## Ca<sub>2</sub>BP<sub>2</sub>F (space group P2<sub>1</sub>, #4)
ML-r2SCAN meta-GGA results
electronic polarisability: 16.8 Å³ per formula unit

## Cu2CaSn3S8 (space group R-3m)
ML-r2SCAN meta-GGA results
electronic polarisability: 51.0 Å³ per formula unit

## Tm6UO12 (space group R-3)
ML-HSE06 hybrid DFT results
electronic polarisability: 29.8 Å³ per formula unit

## IrBiAs (space group P21/c)
ML-r2SCAN meta-GGA results
electronic polarisability: 14.3 Å³ per formula unit

## Sc4N2Se2S (space group C2/m)
ML-HSE06 hybrid DFT results
electronic polarisability: 25.6 Å³ per formula unit

## NaY<sub>5</sub>W<sub>12</sub>O<sub>32</sub> (space group P1, #1)
ML-HSE06 hybrid DFT results
electronic polarisability: 59.0 Å³ per formula unit

## Pd2(Te2O5)(TeO3)2 (space group C2/c)
ML-HSE06 hybrid DFT results
electronic polarisability: 34.2 Å³ per formula unit

## LaMnSbO<sub>6</sub> (space group P312, #149)
ML-HSE06 hybrid DFT results
electronic polarisability: 15.1 Å³ per formula unit

## Sr<sub>5</sub>Ca<sub>5</sub>Au<sub>4</sub>O<sub>16</sub> (space group P1, #1)
ML-HSE06 hybrid DFT results
electronic polarisability: 47.0 Å³ per formula unit

## Mg<sub>4</sub>MnS<sub>5</sub> (space group P3m1, #156)
ML-HSE06 hybrid DFT results
electronic polarisability: 26.6 Å³ per formula unit

## Ta2MnGe5Se6S5 (space group C2/m)
ML-HSE06 hybrid DFT results
electronic polarisability: 73 Å³ per formula unit

## Pr<sub>5</sub>Li<sub>4</sub>O<sub>16</sub> (space group P1, #1)
ML-HSE06 hybrid DFT results
electronic polarisability: 34.6 Å³ per formula unit

## SrGeO<sub>2</sub> (space group Pmmn, #59)
ML-r²SCAN and HSE06 results
electronic polarisability: 8.9 Å³ per formula unit

## MgNiCuF<sub>6</sub> (space group P4<sub>2</sub>/nmc, #137)
ML-HSE06 hybrid DFT results
electronic polarisability: 7.0 Å³ per formula unit

## CdBr<sub>2</sub> (space group P6<sub>3</sub>mc, #186)
ML-r²SCAN and r²SCAN+rVV10 results
electronic polarisability: 9.8 Å³ per formula unit

## K3NbSe4 (space group I-43m)
ML-HSE06 hybrid DFT results
electronic polarisability: 31.6 Å³ per formula unit

## BaMo(AsO<sub>4</sub>)<sub>2</sub> (space group P-1, #2)
ML-r²SCAN+U and HSE06 results
electronic polarisability: 18.8 Å³ per formula unit

## Na<sub>2</sub>O (space group P4<sub>2</sub>/mnm, #136)
ML-r2SCAN meta-GGA results
electronic polarisability: 4.11 Å³ per formula unit

## BaB<sub>4</sub>O<sub>7</sub> (space group Pmn2<sub>1</sub>, #31)
ML-HSE06 hybrid DFT results
electronic polarisability: 10.2 Å³ per formula unit

## FrF (space group Fm-3m, #225)
ML-HSE06 hybrid DFT results
electronic polarisability: 4.67 Å³ per formula unit

## Ba<sub>3</sub>Co<sub>2</sub>TaO<sub>9</sub> (space group C2/m, #12)
ML-HSE06 hybrid DFT results
electronic polarisability: 31.5 Å³ per formula unit

## ZnTe<sub>6</sub>O<sub>13</sub> (space group R-3, #148)
ML-HSE06 hybrid DFT results
electronic polarisability: 37.4 Å³ per formula unit

## CuSi2O5 (space group P-1)
ML-r²SCAN+U and HSE06 results
electronic polarisability: 8.7 Å³ per formula unit

## NiGeF<sub>4</sub> (space group Pmn2<sub>1</sub>, #31)
ML-HSE06 hybrid DFT results
electronic polarisability: 6.7 Å³ per formula unit

## CsPd<sub>2</sub>F<sub>8</sub> (space group C2/m, #12)
ML-HSE06 hybrid DFT results
electronic polarisability: 19.5 Å³ per formula unit

## Y2TiO5 (space group Pnma)
ML-HSE06 hybrid DFT results
electronic polarisability: 12.5 Å³ per formula unit

## Fr3Fe2F9 (space group P63/mmc)
ML-HSE06 hybrid DFT results
electronic polarisability: 19.6 Å³ per formula unit

## MgNd2O4 (space group Fd-3m)
ML-HSE06 hybrid DFT results
electronic polarisability: 11.7 Å³ per formula unit

## Tm<sub>2</sub>Sn<sub>2</sub>O<sub>7</sub> (space group R3, #146)
ML-HSE06 hybrid DFT results
electronic polarisability: 16.2 Å³ per formula unit

## CuNiV4O12 (space group C2)
ML-HSE06 hybrid DFT results
electronic polarisability: 28.6 Å³ per formula unit

## Sr<sub>3</sub>As<sub>2</sub>O (space group Pbam, #55)
ML-r²SCAN and r²SCAN+rVV10 results
electronic polarisability: 23.6 Å³ per formula unit

## ZnGaSbSe (space group R3m)
ML-r²SCAN and r²SCAN+rVV10 results
electronic polarisability: 18.2 Å³ per formula unit